Surrogate-model predictions

S atom at an interstitial site [-2] in zinc-blende ZnSe was studied in surrogate r2SCAN, where its migration energy equals 1.06 eV.